These calculated values have been blurred a little, so none is exact

Formula  Case  Functional  Association energy (isolated defects minus complex) for Fermi energy at mid-gap [eV]
wurtzite GaN  Ge–N defect pair (Ge_Ga–N_i)  approximate HSE06 hybrid DFT  -0.04